Estimated by a model fitted to DFT

{"compound": "monoclinic hafnium dioxide", "system": "Sr_Hf–B_Hf", "method": "surrogate HSE", "association energy for (B_Hf–Sr_Hf)^-3 from B_Hf^-1 + Sr_Hf^-2 (energy cost of separating the pair) [eV]": 0.58}